{"formula": "Sc3BO6", "sg": "Cmc2_1", "xc": "ML-r2SCAN shifted to the HSE06 gap", "Abbe number (ν_d)": 44.4}
{"formula": "ZnAg2SiO4", "sg": "I-42m", "xc": "ML-r2SCAN meta-GGA", "r2SCAN band gap without spin-orbit coupling [eV]": 0.64}
{"formula": "ZnCaSrAs2", "sg": "Ibam", "xc": "ML-r2SCAN meta-GGA", "intensity of the strongest IR band [km/mol]": 404}
{"formula": "In4Al3Rb3As6O27", "sg": "P2_1", "xc": "ML-r2SCAN meta-GGA", "VB1–VB2 splitting [eV]": 0.002}